Surrogate-model predictions

Task: estimate the ML-predicted r²SCAN+rVV10 result for ThN (100) on top of LaRh2 (100).
Answer: work of separation W_sep 2.8 J/m2

Task: estimate the ML-predicted r²SCAN+rVV10 result for FeNi (001) on top of TiAl3 (001).
Answer: work of separation W_sep 3.5 J/m2

Task: estimate the ML-predicted r²SCAN+rVV10 result for F-43m BP(110) on P-3m1 Mg3Sb2(0001).
Answer: work of separation W_sep 0.9 J/m2

Q: What does ML-predicted r²SCAN+rVV10 give for Ti8C5 (01-12) on top of Na2Te (111) (remark: this method failed a lab check: work of separation)?
A: The work of separation W_sep is 0.6 J/m2.